RhTe$_2$–monolayer MoSSe (Se side down) interface
functional: ML-r²SCAN+rVV10 with HSE06 band edges
remark: this method failed a lab check
electron barrier height: 1.19 eV

monolayer BiOI on Au(100)
functional: ML-r²SCAN+rVV10 with HSE06 band edges
remark: this method failed a lab check
electron barrier height: -0.31 eV